Q: What does ML-HSE06 with spin–orbit coupling give for a Hg$_{0.125}$Cd$_{0.875}$S$_{0.6875}$Se$_{0.25}$Te$_{0.0625}$/In$_{0.1875}$Al$_{0.25}$Ga$_{0.5625}$Sb heterostructure grown on AlSb(001) (remark: this method failed a lab check)?
A: The electron barrier from the first layer into the second is 0.84 eV.

Task: estimate the ML-HSE06 on a learned potential's paths result for Sr migration by the vacancy mechanism in SrCa3Hf4O12 [P1] (charge: 2, path: the easiest).
Answer: migration barrier 3.48 eV

Q: What does ML-r²SCAN+rVV10 give for the (101) facet of Ba$_2$LuO$_4$ [I4/mmm]?
A: The surface energy is 0.89 J/m².

Task: estimate the ML-HSE06 on a learned potential's paths result for Cd migration by the vacancy mechanism in CdGa2SiAs4 [I-42m] (charge: 2, path: the easiest).
Answer: migration barrier 1.43 eV

Q: What does ML-r²SCAN give for non-crystalline Sc$_2$O$_3$–HfO$_2$ (65.3 mol% Sc$_2$O$_3$, 34.7 mol% HfO$_2$) (remark: a learned potential made the glass)?
A: The static dielectric constant is 20.5.

Q: What does ML-G0W0 with spin-orbit coupling give for Zn$_4$GaInP$_2$Se$_4$ [Pm]?
A: The estimated band gap is 2.13 eV.

Task: estimate the ML-r²SCAN result for the (10$\bar{1}$) facet of WMgCa$_2$O$_8$ [C2/m].
Answer: ionization potential 6.06 eV

Task: estimate the ML-r²SCAN result for amorphous Fe52Ni15B24Si9 (remark: a learned potential made the glass).
Answer: density 7.10 g/cm³

Task: estimate the ML-r²SCAN, quasi-harmonic to first order result for Ac$_4$Sc$_2$Si$_3$Te$_3$ [R$\bar{3}$m].
Answer: mean linear thermal expansion at 300 K by r2SCAN 10.6 10⁻⁶/K

Task: estimate the ML-r²SCAN result for the (01-11) surface of GaZrC2 [P3m1].
Answer: surface energy 1.03 J/m²

Task: estimate the ML-r²SCAN+rVV10 with HSE06 band edges result for Hf(0001) on BaO(001) (rock salt structure).
Answer: electron barrier -0.07 eV

Task: estimate the ML-r²SCAN result for amorphous Ti74La22Ge4 oxide (remark: a learned potential made the glass).
Answer: formation energy -2.95 eV/atom

Task: estimate the ML-r²SCAN result for V3Si on 4H-SiC(000-1).
Answer: interface energy 1.97 J/m²

Q: What does ML-r²SCAN+rVV10 give for MgHgTeS [P3m1]?
A: The shear modulus is 14.2 GPa.

Task: estimate the ML-r²SCAN result for Na dissolved in Mo at 750 K.
Answer: free energy of segregation to grain boundaries -1.13 eV

Q: What does ML-HSE06, on the structure from r²SCAN+U give for Li6CaGe2Mo2O14 [P2/c]?
A: The electronic permittivity in HSE06 is 3.53.